Machine-learning estimates for possibly hypothetical materials

Within ML-r²SCAN+rVV10, rhombohedral Li6Au2Sn (R-3m, No. 166) is found to have a shear modulus of 20.3 GPa.